Estimated by a model fitted to DFT

According to surrogate HSE06, iron at an interstitial site paired with substitutional niobium on the zinc site in ZnSe (zinc selenide) has an E_bind for Fermi level at the valence band maximum (isolated defects minus complex) of -0.6 eV.

At the ML-estimated r²SCAN level, V_Si-mediated Sc_Si diffusion in 3C-silicon carbide (+1 charge state) shows a migration barrier of 6.13 eV.

According to ML-estimated HSE06, Ag on Ga's site next to Ta on Zn's site in InGaZnO4 (P2/m) (an ordered alloy) has an E_bind for (Ag_Ga-Ta_Zn)^2+ formed from Ag_Ga^- + Ta_Zn^3+ (isolated defects minus complex) of 1.25 eV.

According to ML-predicted HSE06, iron at an interstitial site paired with arsenic at a substitutional site in C (carbon) (Fd-3m, #227) has an E_bind for (As_C-Fe_i)^0 formed from As_C^+ + Fe_i^- (isolated defects minus complex) of 2.41 eV.

At the ML-estimated HSE06 level, substitutional silicon on the oxygen site paired with substitutional iron on the indium site in bixbyite indium oxide shows an E_bind for (Fe_In-Si_O)^5+ formed from Fe_In^0 + Si_O^5+ (isolated defects minus complex) of 2.54 eV.

According to ML-predicted HSE06, F on As's site next to Na on Ga's site in zinc-blende GaAs (F-43m) has an E_bind for neutral pair from neutral constituents (isolated defects minus complex) of 3.67 eV.

At the ML-predicted HSE06 level, Cu on Zr's site next to P on Zr's site in monoclinic ZrO2 (P21/c) (remark: shallow levels aren't counted) shows a (2−/4−) CTL below the CBM of 0.58 eV.

At the estimated HSE06 level, beryllium at a substitutional site paired with boron at a substitutional site in Ge (germanium) shows an E_bind for Fermi level at the conduction band minimum (isolated defects minus complex) of -0.87 eV.

At the ML-HSE06 level, substitutional scandium on the silicon site paired with substitutional aluminum on the silicon site in HfSiO4 (hafnium silicate) (I41/amd, #141) shows an E_bind for Fermi level in the middle of the gap (isolated defects minus complex) of -0.39 eV.

At the surrogate HSE06 level, an oxygen interstitial paired with substitutional lithium on the gallium site in monoclinic gallium oxide shows an E_bind for (Li_Ga-O_i)^2- formed from Li_Ga^2- + O_i^0 (isolated defects minus complex) of 0.6 eV.

According to ML-r²SCAN, phosphorus diffusing interstitially in hexagonal lanthanum oxide (+3 charge state) has a migration barrier of 1.68 eV.

At the surrogate r²SCAN level, Sn migration by the interstitial mechanism in GaN (P63mc) (wurtzite, charge 0) shows a migration barrier of 1.45 eV.

According to estimated HSE06, Zn on Al's site next to interstitial vanadium (V, which isn't a vacancy) in wurtzite AlN (P63mc) (remark: shallow levels aren't counted) has a (+/0) CTL above the VBM of 3.36 eV.

According to ML-r²SCAN, zirconium diffusing interstitially in fluorite-type calcium fluoride (+4 charge state) has a migration barrier of 2.91 eV.

According to ML-estimated HSE06, an oxygen interstitial paired with substitutional beryllium on the hafnium site in ordered Hf0.5Zr0.5O2 (Pc, #7) (ordered arrangement of the alloy atoms) (remark: shallow levels aren't counted) has a (0/2−) CTL above the VBM of 1.81 eV.

At the ML-estimated HSE06 level, substitutional lithium on the aluminum site paired with substitutional silver on the aluminum site in alpha-alumina (R-3c, #167) (remark: shallow levels aren't counted) shows a (0/−) CTL below the CBM of 6.8 eV.